Machine-learning estimates, not calculations

estimated r2SCAN+rVV10 gives cubic LaMg₂(111) grown on bcc V(110) a work of separation of 2.71 J/m2. estimated r2SCAN+rVV10 gives cubic BaMoO₃(110) grown on perovskite CaSnO₃(001) (remark: this method failed a lab check: work of separation) a work of separation of 2.94 J/m2. estimated r2SCAN+rVV10 predicts that hexagonal NbAu₂(112̄0) grown on cubic Li₂Se(111) (remark: this method failed a lab check: work of separation) has a work of separation of 0.95 J/m2. estimated r2SCAN+rVV10 gives scheelite-type CaZnF₄(101) grown on monoclinic PbTi₃O₇(001) a work of separation of 0.88 J/m2. estimated r2SCAN+rVV10 gives tetragonal TiGa₃(112) grown on monoclinic MoO₂(101̄) a work of separation of 1.94 J/m2. estimated r2SCAN+rVV10 gives Fm-3m LiI(100) on P213 OsSi(100) a work of separation of 1 J/m2. estimated r2SCAN+rVV10 predicts that cubic KHgF₃(100) grown on fergusonite GdNbO₄(110) has a work of separation of 1.63 J/m2. estimated r2SCAN+rVV10 predicts that CsCl-type YbIn(111) grown on rhombohedral NaScO₂(101̄4) (remark: this method failed a lab check: work of separation) has a work of separation of 0.79 J/m2. estimated r2SCAN+rVV10 gives tetragonal BaTiO₃(100) grown on hexagonal LaSeF(101̄0) a work of separation of 0.89 J/m2. estimated r2SCAN+rVV10 predicts that hexagonal Mg(0001) grown on cubic SrF₂(111) (remark: this method failed a lab check: work of separation) has a work of separation of 0.32 J/m2. estimated r2SCAN+rVV10 predicts that tetragonal TiAl(001) grown on tetragonal Ni₂B(101) has a work of separation of 4.97 J/m2. estimated r2SCAN+rVV10 predicts that hexagonal BaAg₅(101̄0) grown on orthorhombic Pt₂Ge₃(100) has a work of separation of 1.86 J/m2. estimated r2SCAN+rVV10 gives cubic YB₆(110) grown on pyrochlore Bi₂Ir₂O₇(110) a work of separation of 3.09 J/m2. estimated r2SCAN+rVV10 gives orthorhombic Cs₂Se₃(110) grown on tetragonal BaAl₂Te₄(100) a work of separation of 0.38 J/m2. estimated r2SCAN+rVV10 predicts that a Re(0001) coating on fluorite-structured SrF₂(111) (remark: this method failed a lab check: a work of adhesion's change between two substrates) has a work of separation of 0.47 J/m2. estimated r2SCAN+rVV10 gives hexagonal Nd(0001) grown on tetragonal CuAl₂(110) a work of separation of 2.59 J/m2. estimated r2SCAN+rVV10 predicts that orthorhombic Ru₄Si₃(001) grown on tetragonal RbAlF₄(100) (remark: this method failed a lab check: work of separation) has a work of separation of 0.56 J/m2. estimated r2SCAN+rVV10 predicts that F-43m ZrCoBi(100) on I4/mmm K2UO4(001) has a work of separation of 0.98 J/m2. estimated r2SCAN+rVV10 predicts that orthorhombic Pd₃Te₂(010) grown on CsCl-type PrHg(110) has a work of separation of 2.23 J/m2. estimated r2SCAN+rVV10 predicts that B₂₇-TiB(101) grown on TiSi₂(111) (Fddd) has a work of separation of 3.73 J/m2. estimated r2SCAN+rVV10 gives pyrochlore Bi₂Ru₂O₇(111) grown on tetragonal TaO₂(100) a work of separation of 1.93 J/m2. estimated r2SCAN+rVV10 gives trigonal Ti₆O(101̄0) grown on orthorhombic ZrSi(001) a work of separation of 3.47 J/m2. estimated r2SCAN+rVV10 predicts that orthorhombic Ir₃Si₄(100) grown on tetragonal Y₂Ge₂O₇(100) (remark: this method failed a lab check: work of separation) has a work of separation of 1.94 J/m2. estimated r2SCAN+rVV10 gives a Ga(010) coating on Ti-terminated 211 MAX-structured Ti₂AlC(0001) (remark: this method has passed no lab check, and failed one on pairs that react) a work of separation of 3.79 J/m2. estimated r2SCAN+rVV10 predicts that tetragonal ZrO₂(101) grown on zircon-type CaCrO₄(100) has a work of separation of 1.04 J/m2. estimated r2SCAN+rVV10 predicts that orthorhombic Co₂Si(001) grown on orthorhombic BaGeO₃(001) (remark: this method failed a lab check: work of separation) has a work of separation of 1.06 J/m2. estimated r2SCAN+rVV10 gives P4/mmm TiAl(001) on Pnma Co2Si(100) a work of separation of 5.52 J/m2. estimated r2SCAN+rVV10 gives rhombohedral SnSb₂Te₄(0001) grown on cubic CeO₂(110) a work of separation of 0.39 J/m2. estimated r2SCAN+rVV10 predicts that bcc Ta(100) grown on tetragonal TaMoN(001) has a work of separation of 2.72 J/m2. estimated r2SCAN+rVV10 gives tetragonal Ti₂N(110) grown on rutile RuO₂(100) a work of separation of 6.85 J/m2. estimated r2SCAN+rVV10 gives hcp Tl(0001) grown on fcc Co(110) a work of separation of 2.1 J/m2. estimated r2SCAN+rVV10 gives hexagonal BaNiO₃(101̄0) grown on cubic Rb₂Se(111) a work of separation of 0.7 J/m2.